| Formula | Symmetry | Case | Functional | Remark | E$_c$ − ε(0/+1) [eV] |
|---|---|---|---|---|---|
| Ca2AuBi | Fm-3m | Ru on Bi's site | ML-DD-RSH-CAM | further charges may be stable | 0.28 |
| GeMoO$_2$Se$_2$ | P$\bar{6}$m2 | H interstitial ($\mathrm{H_{i}}$) | ML-r²SCAN+rVV10 with HSE06 band edges | further charges may be stable | 0.41 |
| CdCu$_2$GeSTe$_3$ | Cm | Cd-site Tm ($\mathrm{Tm_{Cd}}$) | ML-DD-RSH-CAM | further charges may be stable; 4f levels left out | 0.02 |
| Ni$_2$O$_7$Sc$_2$ | Fd$\bar{3}$m | O-site Br ($\mathrm{Br_{O}}$) | ML-r²SCAN with HSE06 band edges | further charges may be stable | 0.09 |